Approximate values: calculated results with some random noise added.

With the approximate r²SCAN functional, the ΔE relative to the closest pair (lowest found, q = -3, d = 4.26 Å) for F on O's site next to a vacancy of Sn in rutile SnO2 (P42/mnm) (remark: F_O–v_Sn can rearrange into a lower defect) works out to about 1.51 eV.
With exchange and correlation described by approximate r²SCAN, the ΔE relative to the closest pair (lowest found, q = -2, d = 4.56 Å) for a pair made of a Ti substitutional on Zr and a Ca substitutional on Zr (TiZr–CaZr) in monoclinic zirconium(IV) oxide (P2<sub>1</sub>/c, monoclinic) is about 0.09 eV.
In this work, the ΔE relative to the closest pair (lowest found, q = -2, d = 5.67 Å) for a pair made of a Si substitutional on As and a C substitutional on As (SiAs–CAs) in zinc blende gallium monoarsenide (F-43m, cubic) at the approximate r²SCAN level is 0.01 eV.
System: a pair made of a Sn substitutional on Ga and a F substitutional on O (SnGa–FO) in indium gallium zinc oxide (InGaZnO<sub>4</sub>) (P2/m, monoclinic, an ordered alloy); functional: approximate r²SCAN; ΔE relative to the closest pair (lowest found, q = +2, d = 3.79 Å): -0.43 eV.
When Zn on Al's site next to a vacancy of O in α-Al2O3 (R-3c) is treated with approximate r²SCAN, the ΔE relative to the closest pair (lowest found, q = +1, d = 3.43 Å) is about 1.05 eV.
The entry for a pair made of Sn at a substitutional site and B at a substitutional site (SnSi–BSi) in elemental silicon-I records the approximate r²SCAN ΔE relative to the closest pair (lowest found, q = -1, d = 3.85 Å) as about 0.1 eV.
For a pair made of a S substitutional on N and a Ga substitutional on Al (SN–GaAl) in wurtzite aluminium nitride, we find the approximate r²SCAN ΔE relative to the closest pair (lowest found, q = +1, d = 4.37 Å) to be about 0.17 eV.
The predicted ΔE relative to the closest pair (lowest found, q = -1, d = 4.77 Å) for F on O's site next to Mg on Hf's site in HfZrO4 (Pc, an ordered alloy), using approximate r²SCAN, is 0.4 eV.
Approximate r²SCAN ΔE relative to the closest pair (lowest found, q = 0, d = 3.98 Å) for a pair made of a Re substitutional on Mo and a P substitutional on S (ReMo–PS) in 2H-moly disulfide (P6<sub>3</sub>/mmc, hexagonal): about 0.11 eV.
